Crystal & Space group & Theory & Maximum phonon gap width Δω_max [cm^-1] \\
\hline
Ba3CeMnS6 & No. 167 & ML-r²SCAN+rVV10 & 6 \\
HfGeO4 & I-4m2 & ML-r2SCAN & 60 \\
NiSn3Ge8Te12 & No. 1 & ML-r²SCAN+rVV10 & 9 \\
Tb3Au3Sb4 & I-43d & ML-r2SCAN & 8 \\